Properties predicted by machine learning for possibly hypothetical materials (not calculations):

[ML-DFT-r2SCAN] In2CaGeN4 [I-42m, #121]: maximum piezoelectric strain constant in shear = 21 pC/N
[ML-DFT-HSE06] Ga2Si2O7 [C2/m, #12]: net spin moment = 0.00 μB/atom
[ML-DFT-r2SCAN] Ta5Mo4Sc [P4/mmm]: interband contribution to ε2 at 2 eV = 20
[ML-DFT-r2SCAN] Pt10Cu2InNb2Mn2S3 [R3m, #160]: Poisson's ratio ν = 0.36
[ML-r²SCAN+rVV10] fcc Cu(100) covered by rhombohedral Ni3S2(21-31), lattice match 3: CPD = 0.2 eV
[ML-DFT-r2SCAN] Ni2Co2Fe5InAl [Cm, #8]: density = 8.0 g/cm³
[ML-DFT-r2SCAN] CeSrMg2Ag4 [R-3m]: interband contribution to ε2 at 2 eV = 10
[ML-DFT-r2SCAN] Li4SbMoO6 [C2, #5]: energy offset between the first and second valence bands = 0.04 eV
[ML-r²SCAN+U] NiBa2S3 [Pmmn, #59]: universal anisotropy index A^U = 0.5
[ML-DFT-r2SCAN] As3MnFe4 [R-3m, #166]: B = 86 GPa
[ML-DFT-r2SCAN] AuZnPtMg [F-43m, #216]: reflection dip wavelength λ_dip = 448 nm
[ML-DFT-r2SCAN] Mg2CaRb3F9 [P-3m1, #164]: electron polaron coupling constant α = 4
[ML-DFT-r2SCAN] Pt16Zn7Mg6Sr3 [P2/m, #10]: unscreened Drude ħω_p = 4.5 eV
[ML-r²SCAN+rVV10 shifted to the HSE06 gap] OsTl2Br6 [P-31m, #162]: RI at 589 nm (along c) = 2.3
[ML-DFT-r2SCAN] Zn3AuRh2 [Cmmm, #65]: Fermi velocity vF (rms) = 9 ×10⁵ m/s
[ML-DFT-r2SCAN] Zn3Cu9La [Cmc21, #36]: unscreened Drude ħω_p = 4.0 eV